Surrogate-model predictions

With ML-HSE06, we obtain for the first-neighbour pair formed by an extra O atom between lattice sites and F occupying one O site in α-quartz SiO2 (remark: shallow levels aren't counted) a 0/-1 level, VBM-referenced of 2.4 eV.
Calculations on the 1NN complex of O occupying one Hf site with Zr occupying one Hf site in polar orthorhombic HfO2 with estimated HSE06 (remark: shallow levels aren't counted) yield a transition level above valence band (-4/-5) of 5.37 eV.
With ML-estimated HSE06, we obtain for substitutional Na on the Ge sublattice paired with a Mn atom at an interstitial site in alpha-quartz GeO2 (P3121) (remark: shallow levels aren't counted) a -1/-2 level, VBM-referenced of 3.43 eV.
With ML-estimated HSE06, we obtain for Cl substituting for P paired with Sr in place of one Ga atom in zinc-blende GaP (remark: shallow levels aren't counted) a ε(+1/0) above the valence band maximum of 1.81 eV.
With estimated HSE06, we obtain for a complex of a single C atom replacing Si and interstitial Mn at nearest-neighbour separation in 3C-SiC (remark: shallow levels aren't counted) a E(+3/+2) − E_VBM of 0.29 eV.
Calculations on the W_Zr-H_i complex in monoclinic ZrO2 with ML-HSE06 (remark: shallow levels aren't counted) yield a transition level for +3/+2 relative to the VBM of 2.82 eV.
With ML-predicted HSE06, we obtain for B occupying one Zr site in the first coordination shell of a single P atom replacing O in Hf0.5Zr0.5O2 in hafnia's polar orthorhombic form, with Hf and Zr in alternate (001) planes (remark: shallow levels aren't counted) a ε(+6/+4) above the valence band maximum of 1.46 eV.
With ML-HSE06, we obtain for C on Zn's site next to interstitial Cu in ZnTe (F-43m) (remark: shallow levels aren't counted) a (+1/-1) level measured from the valence band maximum of 1.43 eV.
Calculations on lithium in place of one gallium atom next to a chromium interstitial in wurtzite GaN (P63mc) with ML-HSE06 (remark: shallow levels aren't counted) yield a +2/+1 level relative to the VBM of 0.68 eV.
Calculations on a vacancy of O next to interstitial Co in hafnon (HfSiO4) with ML-predicted HSE06 (remark: shallow levels aren't counted) yield a location of ε(+1/0) above the valence band edge of 5.13 eV.
With surrogate HSE06, we obtain for Ag substituting for Ga next to an extra, interstitial Ni atom in monoclinic Ga2O3 (remark: shallow levels aren't counted) a thermodynamic 0/-1 level above the valence band of 3.49 eV.
Calculations on a complex of a Be atom at an interstitial site and a Cu interstitial in silicon with surrogate HSE06 (remark: shallow levels aren't counted) yield a +1/0 ionization level above the VBM of 0.99 eV.
With ML-HSE06, we obtain for a complex of chlorine in place of one nitrogen atom and a vacant boron site in h-BN (P63/mmc) (remark: shallow levels aren't counted) a transition level above valence band (+1/0) of 2.85 eV.
With surrogate HSE06, we obtain for Si on C's site next to Sn on C's site in cubic diamond (C) (remark: shallow levels aren't counted) a ε(+1/0) referenced to the valence band edge of 1.18 eV.
Calculations on P on O's site next to interstitial H in α-Al2O3 with estimated HSE06 (remark: shallow levels aren't counted) yield a transition level above valence band (+6/+4) of 0.38 eV.
Calculations on Cl replacing an O atom paired with Zr at a Mg site in MgO (Fm-3m) with ML-predicted HSE06 (remark: shallow levels aren't counted) yield a +2/+1 thermodynamic level (from VBM) of 4.79 eV.